Neural-network predictions for real and hypothetical materials (not calculations).

According to ML-DFT (r2SCAN), CoFeIn2O6 (P3m1) has a predicted band gap of 0.99 eV.

At the ML-DFT (r2SCAN) level, MgZn6Ga6 (I-43m) shows a predicted band gap of 0.00 eV.

At the ML-DFT (r2SCAN) level, CaGa2PdSc (Cm, No. 8) shows a predicted band gap of 0.00 eV.

At the ML-r²SCAN+rVV10 level, Cr2Mn3Te8 (P-3m1, No. 164) shows a predicted band gap of 0.00 eV.